Estimated by a model fitted to DFT

crystal  space group  case  functional  remark  result
HZO  Pc, #7  C interstitial defect adjacent to Zr-site Zn (C_i–Zn_Zr), an ordered alloy  ML-HSE06  -  binding energy (positive if they attract) (Fermi level at the conduction band's bottom) -0.17 eV
zinc-blende silicon carbide  -  C-site N adjacent to Si-site As (N_C–As_Si)  surrogate HSE06  -  binding energy (positive if they attract) (between neutral defects) 0.39 eV
rutile GeO2  P42/mnm  Ag on Ge's site next to Al on Ge's site  surrogate HSE06  -  binding energy (positive if they attract) (between neutral defects) 0.91 eV
wurtzite GaN  P63mc  Be on Ga's site next to Y on Ga's site  ML-predicted HSE06  shallow levels aren't counted  transition level above valence band (0/-1) 0.57 eV
InGaZnO4  P2/m  Ag on Zn's site next to Ta on Zn's site, an ordered alloy  estimated HSE06  -  binding energy (positive if they attract) (Ag_Zn(-1) + Ta_Zn(+2) → Ag_Zn–Ta_Zn(+1)) 0.82 eV
zinc-blende boron nitride  -  K interstitial defect adjacent to a H interstitial defect (K_i–H_i)  ML-predicted HSE06  -  binding energy (positive if they attract) (H_i(-1) + K_i(+1) → H_i–K_i(0)) 1.52 eV
ferroelectric orthorhombic hafnium oxide  -  Cr interstitial defect adjacent to Hf-site Lu (Cr_i–Lu_Hf)  ML-HSE06  shallow levels aren't counted  transition level above valence band (+2/+1) 2.31 eV
alpha-quartz silica  -  F interstitial defect adjacent to Si-site Lu (F_i–Lu_Si)  ML-estimated HSE06  -  binding energy (positive if they attract) (between neutral defects) 1.63 eV
hafnium silicate  I4_1/amd, #141  Mn interstitial defect adjacent to Si-site Zr (Mn_i–Zr_Si)  ML-HSE06  shallow levels aren't counted  transition level below conduction band (+3/+2) 5.49 eV
GaP  F-43m  Nb migration by the interstitial mechanism, zinc-blende, charge 0  estimated r2SCAN  -  migration barrier 1.6 eV
cassiterite (tin dioxide)  -  Sn-site Ge adjacent to Sn-site Ga (Ge_Sn–Ga_Sn)  ML-estimated HSE06  -  binding energy (positive if they attract) (Ga_Sn(+1) + Ge_Sn(0) → Ga_Sn–Ge_Sn(+1)) 0.25 eV
beta-gallium oxide  C2/m, #12  Ga-site Si adjacent to O-site As (Si_Ga–As_O)  ML-estimated HSE06  -  binding energy (positive if they attract) (between neutral defects) 1.99 eV
zinc-blende GaAs  F-43m  C on Ga's site next to Ga on As's site  ML-estimated HSE06  shallow levels aren't counted  transition level above valence band (+1/0) 0.23 eV
alpha-germanium  -  lattice vacancy adjacent to a substitutional Ti impurity (V_Ge–Ti_Ge)  ML-estimated HSE06  -  binding energy (positive if they attract) (Fermi level at mid-gap) 0.95 eV
zirconium nitride  Fm-3m, #225  migration of the Pt_N–V_N pair, rock-salt  ML-r2SCAN  -  migration barrier 3.89 eV
wurtzite aluminum nitride  P6_3mc, #186  Al-site Ti adjacent to N-site Ga (Ti_Al–Ga_N)  estimated HSE06  -  binding energy (positive if they attract) (Ga_N(0) + Ti_Al(+1) → Ga_N–Ti_Al(+1)) 0.96 eV
c-silicon  -  substitutional Pd impurity adjacent to a substitutional F impurity (Pd_Si–F_Si)  estimated HSE06  -  binding energy (positive if they attract) (Fermi level at the conduction band's bottom) 2.06 eV
wurtzite zinc oxide  -  H interstitial defect adjacent to a Be interstitial defect (H_i–Be_i)  estimated HSE06  -  binding energy (positive if they attract) (Be_i(+2) + H_i(+1) + 2 e⁻ → Be_i–H_i(+1)) -0.27 eV
β-Si3N4  P63/m  Al on Si's site next to interstitial C  surrogate HSE06  shallow levels aren't counted  transition level above valence band (-1/-2) 4.22 eV
A-type lanthanum oxide  -  La-site Sr adjacent to La-site P (Sr_La–P_La)  surrogate HSE06  shallow levels aren't counted  transition level below conduction band (-1/-3) 0.87 eV
scandium oxide  Ia-3, #206  migration of the Cl_O–V_O pair, bixbyite, 3+ charge state  ML-r2SCAN  -  migration barrier 1.83 eV
cubic diamond (carbon)  -  substitutional Cl impurity adjacent to a substitutional B impurity (Cl_C–B_C)  ML-predicted HSE06  -  binding energy (positive if they attract) (B_C(-1) + Cl_C(+3) → B_C–Cl_C(+2)) 4.09 eV
monoclinic zirconia  P2_1/c, #14  Zr-site La adjacent to Zr-site B (La_Zr–B_Zr)  ML-predicted HSE06  -  binding energy (positive if they attract) (B_Zr(0) + La_Zr(-1) → B_Zr–La_Zr(-1)) 1.14 eV
Si2N2O  Cmc21  Co migration by the interstitial mechanism, orthorhombic, charge +3  estimated HSE06  -  migration barrier 0.7 eV